# Surrogate-model predictions for materials that may not exist (not first-principles results)

[ML-r2SCAN] La3Pt on amorphous HfO2 (remark: a learned potential made the glass; this method failed a lab check): effective work function = 3.28 eV
[ML-r2SCAN] largely disordered MgSr on amorphous HfO2 with 7 O/nm² between them (remark: a learned potential made the glass; this method failed a lab check): effective work function = 3.30 eV